These calculated values have been blurred a little, so none is exact.

Within the approximate HSE06+SOC approximation, the conduction band offset (CdS relative to Cd0.5625Mg0.4375S0.875Te0.125) for Cd0.5625Mg0.4375S0.875Te0.125/CdS on CdS(001) takes the value about -0.66 eV.
The approximate r2SCAN meta-GGA functional places the Eb(sol–vac) (attraction positive) for diffusion of Ru-site Ti via Ru vacancies in hcp Ru at about 0.1 eV.
Property: impurity segregation energy (interface minus bulk AlAs); system: the Ge-for-Al or Ge-for-Ga substitution at the heterointerface of AlAs on (001)-oriented GaAs (0.78 x 10^14 cm^-2); approximate r2SCAN meta-GGA value: about 0.09 eV.
What does approximate r2SCAN meta-GGA give for the segregation energy at the most favourable site of Pt alloyed with Sn (T = 700 K)? about -0.4 eV.
Checked the approximate r2SCAN meta-GGA impurity segregation energy (interface minus bulk Si0.5Ge0.5) for Pb_Ge or Pb_Si at the Si0.5Ge0.5/Si(111) interface (0.65 x 10^14 cm^-2) (remark: the alloy is an ordered stand-in) and got about -0.1 eV.
The E(2+/+) - E_VBM obtained with approximate HSE06 hybrid DFT for a defect pair of an O vacancy and an O vacancy in bromellite (BeO) is 3.91 eV.
